Output of a DFT surrogate for materials that may not exist (not simulated directly).

ML-r²SCAN run on La2NiRhZr4 (Amm2) finished: single-crystal elastic constant C33 = 109 GPa
ML-r²SCAN run on Mg3Cd3B12N8O12 (P2_1) finished: h⁺ polaron eff. mass = 6.2 m_e
ML-r2SCAN+U run on MgBa4O12 (P1) finished: F_vib(600 K) = -102 meV/atom
ML-r²SCAN run on Cs2NaGaF6 (P-3m1) finished: phonon band center = 219 cm⁻¹
ML-r²SCAN run on LaCoFeIn2 (I-4m2) finished: E_coh = 3.73 eV/atom
ML-r²SCAN run on Ni6PtCr2 (P-62m) finished: abs. cross section per particle volume (small sphere in water, 400–700 nm) = 11.9 μm²/μm³
ML-r²SCAN run on Fe7Sc2 (C2/m) finished: charge-current spin polarization Pj = 55 %
ML-r²SCAN run on La2InSn (Amm2) finished: average volume per atom = 32.6 Å^3/atom